Machine-learning estimates, not calculations

## orthorhombic PtGe(011) on a tetragonal MoO2(101) substrate
surrogate r2SCAN+rVV10 results
W_sep: 1.46 J/m²

## Fm-3m Al(111) on P6/mmm YGa2(10-11)
surrogate r2SCAN+rVV10 results
W_sep: 1.77 J/m²

## cubic Nb3Sn(100) on a 3C-Ag(111) substrate
surrogate r2SCAN+rVV10 results
W_sep: 2.3 J/m²

## cubic VN(100) on a hexagonal close-packed Lu(10-11) substrate
surrogate r2SCAN+rVV10 results
W_sep: 2.84 J/m²

## tetragonal TaMoN(001) on a hexagonal ZrB2(10-11) substrate
surrogate r2SCAN+rVV10 results
W_sep: 2.15 J/m²

## P6322 BaAl2O4(0001) on F-43m TaRuSb(110)
surrogate r2SCAN+rVV10 results
W_sep: 1.56 J/m²

## cubic BaZrO3(100) on a defect chalcopyrite ZnIn2Te4(100) substrate
surrogate r2SCAN+rVV10 results
W_sep: 0.39 J/m²

## scheelite-type SrZnF4(001) on a trigonal SrSb2O6(10-12) substrate
surrogate r2SCAN+rVV10 results
W_sep: 1.31 J/m²

## hexagonal TaSi2(10-11) on an AlB2-type ThNi2(10-11) substrate
surrogate r2SCAN+rVV10 results
W_sep: 3.45 J/m²

## P63/mmc Tb(0001) on Fm-3m Co2MnGa(111)
surrogate r2SCAN+rVV10 results
W_sep: 4.25 J/m²

## cubic ZrRu(100) on a tetragonal Ni3P(101) substrate
surrogate r2SCAN+rVV10 results
W_sep: 4.27 J/m²

## pyrochlore Bi2Ir2O7(110) on a cubic TbHg(110) substrate
surrogate r2SCAN+rVV10 results
W_sep: 4.12 J/m²

## P63/mmc Re(0001) on P63/mmc Ta3AlC2(0001)
surrogate r2SCAN+rVV10 results
W_sep: 5.61 J/m²

## I-42m Cu2ZnGeSe4(001) on R-3m NaLuS2(10-14)
surrogate r2SCAN+rVV10 results
W_sep: 0.78 J/m²

## Fd-3m Ti2C(110) on P-6m2 NbN(10-12)
surrogate r2SCAN+rVV10 results
W_sep: 4.45 J/m²

## Im-3m Li(100) on Pm-3m ScPd3(100)
surrogate r2SCAN+rVV10 results
W_sep: 2.71 J/m²

## rhombohedral RbErO2(10-14) on a cubic antiperovskite Sr3BiN(110) substrate
surrogate r2SCAN+rVV10 results
W_sep: 0.66 J/m²

## orthorhombic AuSn4(010) on a hexagonal Nb2GaC(0001) substrate
surrogate r2SCAN+rVV10 results
W_sep: 3.29 J/m²

## orthorhombic Hf3AlN(001) on an orthorhombic LiC(011) substrate
surrogate r2SCAN+rVV10 results
remark: this method failed a lab check: work of separation
W_sep: 1.73 J/m²

## I41/amd YSi2(103) on Pm-3m MgAu(110)
surrogate r2SCAN+rVV10 results
W_sep: 1.6 J/m²

## P-6m2 WC(10-11) on R-3m NaHoS2(10-11)
surrogate r2SCAN+rVV10 results
remark: this method failed a lab check: work of separation
W_sep: 1.6 J/m²

## Fm-3m Li2S(110) on Cmm2 V2MoO8(010)
surrogate r2SCAN+rVV10 results
W_sep: 1.17 J/m²

## α-Ga(100) on a SiO2(110) (I-42d) substrate
surrogate r2SCAN+rVV10 results
remark: this method failed a lab check: work of separation
W_sep: 1.1 J/m²

## Pm-3n Nb3Ge(111) on P6/mmm MgB2(10-10)
surrogate r2SCAN+rVV10 results
W_sep: 6.52 J/m²